Neither calculated nor measured, every value below is a machine-learned model's estimate of what the named method would find. Some random noise has been added.

Property: separation energy per unit area (after relaxation, impurity kept on the side that minimizes the energy); system: K (110) on TiN (110) with F at an areal density of 6.2 nm^-2 between them (remark: not checked against measurements); ML-estimated r2SCAN value: 1.28 J m⁻².
System: the Al (111)/MoSi₂ (101) interface after the addition of an amount of O equivalent to 0.42 ML (remark: this method has passed no lab check, and failed one on pairs that react); functional: ML-estimated r²SCAN+rVV10; relaxed work of separation: about 1.7 J m⁻².
For the Pd (111)/TiN (110) interface with an amount of H equivalent to 0.62 ML (remark: not checked against measurements), we find the ML-estimated r2SCAN relaxed separation work to be about 2.0 J m⁻².
Result for CeO₂ (111) coated with Ir (111), with B at 0.38 monolayer coverage at the boundary (remark: this method failed a lab check: a work of adhesion's change between two substrates), ML-estimated r²SCAN+rVV10 level, film-substrate work of separation (including relaxation, with the impurity remaining on the surface where it is more stable): about 2.46 J m⁻².
